{"compound": "Pm-3m KMgF3(110)/I-42d CuMoSe2(110) junction", "method": "ML-r2SCAN+rVV10 with HSE06 band edges", "VBO (KMgF3 relative to CuMoSe2) [eV]": -5.8}
{"compound": "CuAu(101) coating on orthorhombic perovskite-type CaTiO3(001)", "method": "ML-r2SCAN+rVV10", "remark": "this method failed a lab check", "ideal work of separation [J/m²]": 0.9}